Surrogate-model predictions

With ML-r2SCAN+rVV10, we obtain for TaP(103) (I4_1md) on V(110) (Im-3m) a work of separation of 4.5 J/m².

With ML-r2SCAN+rVV10, we obtain for VB(010) (Cmcm) on LiO(11-20) (P6_3/mmc) (remark: this method failed a lab check: work of separation) a work of separation of 6.1 J/m².

With ML-r2SCAN+rVV10, we obtain for MnAs(10-10) (P6_3/mmc) on NbRu(101) (P4/mmm) a work of separation of 2.9 J/m².

Calculations on ZrIr3(100) (Pm-3m) on MoB(001) (I4_1/amd) with ML-r2SCAN+rVV10 yield a work of separation of 5.6 J/m².

With ML-r2SCAN+rVV10, we obtain for V3Sn(100) (Pm-3n) on ScS(100) (Fm-3m) a work of separation of 1.7 J/m².

With ML-r2SCAN+rVV10, we obtain for PdSb2(110) (Pa-3) on K2Pt(110) (Fm-3m) (remark: this method failed a lab check: work of separation) a work of separation of 1.2 J/m².

Calculations on BaAg2(121) (Imma) on ZnF2(101) (P4_2/mnm) with ML-r2SCAN+rVV10 (remark: this method failed a lab check: work of separation) yield a work of separation of 1.3 J/m².

Calculations on VIr3(100) (Pm-3m) on Bi2O2Se(101) (I4/mmm) with ML-r2SCAN+rVV10 (remark: this method failed a lab check: work of separation) yield a work of separation of 2.6 J/m².

Calculations on P63/mmc Ti2GaN(0001) on P-3m1 Mg3Sb2(0001) with ML-r2SCAN+rVV10 (remark: this method failed a lab check: work of separation) yield a work of separation of 2.8 J/m².

Calculations on Au(001) on Y2Si2O7(111) (thortveitite structure) with ML-r2SCAN+rVV10 (remark: this method failed a lab check: a work of adhesion's change between two substrates) yield a work of separation of 0.7 J/m².

Calculations on a CoAl(110) coating on TaN(10−11) (ε-TaN structure) with ML-r2SCAN+rVV10 (remark: this method has passed no lab check, and failed one on pairs that react) yield a work of separation of 3.2 J/m².

With ML-r2SCAN+rVV10, we obtain for ScPd3(100) (Pm-3m) on ScSe(100) (Fm-3m) a work of separation of 2.4 J/m².

With ML-r2SCAN+rVV10, we obtain for AgAlTe2(101) (I-42d) on Na2S(110) (Fm-3m) a work of separation of 0.6 J/m².

Calculations on MnIr(112) (P4/mmm) on Ti5Al2C3(0001) (R-3m) with ML-r2SCAN+rVV10 yield a work of separation of 4.6 J/m².

Calculations on a Ca(111) coating on W2B(101) (CuAl2 type) with ML-r2SCAN+rVV10 (remark: this method has passed no lab check, and failed one on pairs that react) yield a work of separation of 2.6 J/m².

With ML-r2SCAN+rVV10, we obtain for PdSi(011) (Pnma) on Y3GaO6(110) (Cmc2_1) (remark: this method failed a lab check: work of separation) a work of separation of 1.6 J/m².